Task: estimate the ML-r²SCAN result for hydrogen in copper at 900 K.
Answer: free energy of segregation to grain boundaries -0.19 eV

Q: What does ML-r²SCAN give for BiRaO$_{2}$Cl in Cmcm (T = 300 K)?
A: The isotopically pure lattice thermal conductivity is 3.05 W/(m K).

Task: estimate the ML-r2SCAN+rVV10 result for the Cu–Ti antisite pair in TiCuO$_{3}$ in Pmma (charge: 0).
Answer: energy to exchange two nearby atoms 1.25 eV

Q: What does ML-HSE06 with spin–orbit coupling give for the CdSe/InAs heterojunction, strained to GaSb (001) (remark: this method failed a lab check)?
A: The electron barrier from the first layer into the second is -0.31 eV.

Task: estimate the ML-r²SCAN result for amorphous SiO$_{2}$/HfO$_{2}$ with a dipole layer of Nb oxide (10.9×10¹⁴ cations/cm²) (remark: a learned potential made the glass; this method failed a lab check; the HfO2 is largely crystalline).
Answer: threshold shift -0.238 V

Task: estimate the ML-r²SCAN result for Ca2Zn16Al in R3m.
Answer: bulk modulus 79 GPa

Q: What does ML-r2SCAN+rVV10 give for the P2$_{1}$/m ZrTe$_{3}$(001)/Fm-3m RbH(110) interface (remark: this method failed a lab check)?
A: The work of separation is 0.28 J/m².

Q: What does ML-r2SCAN+rVV10 with HSE06 band edges give for the point defect Se$_{Te}$ in BiSiTe$_{3}$ in R-3 (under the most favorable growth conditions for the defect) (remark: further charges may be stable)?
A: The formation energy with Fermi level in mid gap is 0.09 eV.